Machine-learning estimates, not calculations

surrogate HSE06 gives an extra Mn atom between lattice sites adjacent to an extra Cl atom between lattice sites in silicon a fixed-charge binding energy for Cl_i(+1) + Mn_i(+1) → Cl_i–Mn_i(+2) of 0.53 eV.